Output of a DFT surrogate for possibly hypothetical materials:

When a cubic SrO(100)/tetragonal PbTiO$_3$(100) stack, fit 2 is calculated with ML-r2SCAN+rVV10 (remark: this method failed a lab check), the work of separation W$_{sep}$ is 1.55 J/m^2. We ran ML-DFT-r2SCAN on the (116) surface of Gd3Nb4O3 (I4/mmm) and found that its workfunction is 3.14 eV. We ran ML-r2SCAN+rVV10 on a trigonal Ge$_2$As$_2$Te$_5$(0001)/trigonal HfS$_2$(0001) stack (remark: this method failed a lab check) and found that its work of separation W$_{sep}$ is 0.29 J/m^2. When KLiTiBr3F3 (R3m) is calculated with ML-DFT-HSE06, the estimated bandgap energy is 2.95 eV. When a substitutional C impurity at the As site in LiAsSe$_2$ (Cc) is calculated with ML-DFT-HSE06 (remark: further charges may be stable), the (0/-) charge transition level above the VBM is 0.59 eV. When LaRu$_2$Si$_2$ (Fddd) is calculated with ML-DFT-r2SCAN, the estimated bandgap energy is 0.00 eV. We ran ML-DFT-HSE06 on GdYO$_2$(OH)$_2$ (Pm) and found that its estimated bandgap energy is 5.63 eV. We ran ML-DFT-r2SCAN on Ba$_3$Ag$_2$Ge$_3$(110) surface (Cmcm) and found that its workfunction is 2.37 eV. We ran ML-r2SCAN+rVV10 on non-crystalline GeO$_2$-SnO$_2$-Ga$_2$O$_3$ (27 mol% SnO$_2$ and 8.1 mol% Ga$_2$O$_3$, balance GeO$_2$) (remark: a learned potential made the glass) and found that its per-atom formation energy is -1.72 eV atom⁻¹. We ran ML-DFT-r2SCAN on a dilute Ca solute in Cu (Im-3m) and found that its solution energy relative to the elemental solute is 1.50 eV. When HfCuSn (Pnma) is calculated with ML-DFT-r2SCAN, the resistivity ρ at 300 K is 34.5 uOhm cm. We ran ML-DFT-r2SCAN on non-crystalline C$_{23}$N$_6$Y$_{71}$ (2.650 g/cc) (remark: a learned potential made the glass) and found that its static k value is 16.9. We ran ML-DFT-r2SCAN on Sr$_8$MgZnTc$_4$O$_{24}$ (C2/c) and found that its m$_h$* is 4.4 m₀. When CaS$_2$O$_4$(101) surface (I4$_1$/a) (from the bulk band edges) is calculated with ML-DFT-r2SCAN, the valence band maximum below the vacuum level is 6.05 eV. When Sc4AsPSe2 (P2/m) is calculated with ML-r2SCAN, quasi-harmonic to first order, the average linear CTE at room temperature (r2SCAN) is 11.4 ×10⁻⁶ K⁻¹. When the hexagonal La(0001)/orthorhombic RbO(011) contact is calculated with ML-r2SCAN+rVV10 with HSE06 band edges (remark: this method failed a lab check), the n-SBH is 1.69 eV.